At the ML-r2SCAN meta-GGA level, TaLiN2 (P-1) shows a G-modulus of 97 GPa.

According to ML-r2SCAN+rVV10, Lu3LaS6 (Cmc21) has a G-modulus of 34.6 GPa.

At the ML-r2SCAN+rVV10 level, GeSb2O6 (P312) shows a G-modulus of 75 GPa.

According to ML-r2SCAN+rVV10, Cs2SnS2 (P21/c) has a G-modulus of 6.5 GPa.

At the ML-r2SCAN meta-GGA level, Sr3Ta2P2O4 (I4/mmm) shows a G-modulus of 59 GPa.

According to ML-r2SCAN meta-GGA, Zr2Pd3PtAl4 (P-4m2) has a G-modulus of 37.5 GPa.

At the ML-r2SCAN meta-GGA level, Gd12Y6Sb15TeO2 (Cmmm) shows a G-modulus of 39.0 GPa.

According to ML-r2SCAN meta-GGA, Hf4P (Pm-3m) has a G-modulus of 61 GPa.

According to ML-r2SCAN meta-GGA, Zr9Te8 (Imm2) has a G-modulus of 51 GPa.

According to ML-r2SCAN meta-GGA, HfNbPt6 (Fm-3m) has a G-modulus of 99 GPa.

According to ML-r2SCAN meta-GGA, V2NbFeB5 (Amm2) has a G-modulus of 219 GPa.

At the ML-r2SCAN+rVV10 level, NaAl5Bi4P4 (Cm) shows a G-modulus of 21.3 GPa.

At the ML-r2SCAN+rVV10 level, CuScSnTe3 (P21/m) shows a G-modulus of 19.8 GPa.

At the ML-r2SCAN meta-GGA level, ScWB4 (P6/mmm) shows a G-modulus of 228 GPa.

At the ML-r2SCAN meta-GGA level, Ti6Ta7Al14 (R-3) shows a G-modulus of 85 GPa.

According to ML-r2SCAN+rVV10, TaNbAg2Pd2O8 (C2) has a G-modulus of 42.7 GPa.